Rough figures, taken from calculations and perturbed at random.

In approximate HSE06, the metastable (+/2+) double donor level below the conduction band associated with a Si-on-C antisite neighboring a substitutional F impurity at the C site in 4H-SiC is 3.22 eV.
Next is In interstitial migration in tetragonal SrTiO3 (+3 charge state), where approximate HSE06 puts the 3D migration barrier at about 0.5 eV.
In approximate r2SCAN+rVV10 with HSE06 band edges, the valence band offset (Mo0.25W0.75Se2 relative to HfSSe) associated with 1L-HfSSe/1L-Mo0.25W0.75Se2 (remark: this method failed a lab check: barrier for holes) is 0.62 eV.
The predicted band line-up shift (Si0.5Ge0.5 minus Ge) for Si0.5Ge0.5 on Ge(001) with a substitutional Sn impurity (Ge or Si site) at the interface (incorporated dose: 1.55x10^14 at/cm2) (remark: the alloy is an ordered stand-in), using approximate HSE06, is 0.00 eV.
The value we adopt for the approximate r2SCAN (VASP, unrelaxed) ΔSBH for electrons of sample 1 of Si0.5Ge0.5 contacted by amorphous Ti0.62(Si,Ge)0.38 with the Si atom at site 1 of plane 4 (adjacent to 2 Ge and 2 Si) replaced by P is -0.8 eV.
The approximate r2SCAN+rVV10 with HSE06 band edges functional places the valence band offset (ZrS2 relative to Ba3P14) for P-3m1 ZrS2(0001) on P21/c Ba3P14(10-1) at -0.2 eV.
Here the valence band offset (Cd0.125Mg0.875Te relative to Hg0.625Cd0.375Te) for the CdMgTe (12.5% Cd)/HgCdTe (62.5% Hg) heterojunction, strained to CdTe (001) is given by approximate HSE06+SOC as about -1.1 eV.
At the approximate r2SCAN level, the GB segregation free energy for P in Mo at 600 K is about -1.9 eV.
With exchange and correlation described by approximate HSE06, the binding energy of the complex (positive if bound) for (Al(Hf)-W(Hf))^{2+} from Al(Hf)^{0} + W(Hf)^{2+} for a substitutional W impurity at the Hf site neighboring a substitutional Al impurity at the Hf site in HfZrO4 (No. 7, long-range-ordered alloy) is 0.41 eV.
As for a substitutional Sr impurity at the La site neighboring a substitutional F impurity at the O site in hexagonal La2O3 (No. 164) (remark: a level of F_O(0) may be missing), the binding energy of the complex (positive if bound) for neutral pair from neutral constituents with approximate HSE06 comes out at 5.23 eV.
[approximate r2SCAN+rVV10 with HSE06 band edges] The Φ_Bn for the interface between Ag (111) and GeO2 (100) (rutile type) is -0.08 eV.
For N on O's site next to Sn on Hf's site in monoclinic HfO2 (P21/c), the lowest energy found at a separation of 4.02 Å relative to the nearest-neighbor pair (charge state -1) at the approximate r2SCAN level of theory is 0.4 eV.
Note that the approximate HSE06+SOC ΔSBH for electrons for a-Ti0.50Ge0.50/Ge contact sample #1 with Ge-site P in the film (site #3, neighbors 5 × Ti, 2 × Ge) is 0.2 eV.
In the approximate r2SCAN (Ansatz, on a learned potential's structure, mesh ang: 24) description of a Σ13(134) iridium grain boundary with F substituted at the spacious site, O substituted at the compressed site and one C atom in interstitial void 3, the GB segregation energy E_seg per defect is about -1.25 eV.
Within the approximate HSE06 approximation, the binding energy of the complex (positive if bound) for (N(O)-Y(Ge))^{2-} from N(O)^{-} + Y(Ge)^{-} for a substitutional Y impurity at the Ge site neighboring a substitutional N impurity at the O site in alpha-quartz GeO2 (remark: N_O–Y_Ge can rearrange into a lower defect; Y_Ge can rearrange into a lower defect) takes the value -0.3 eV.
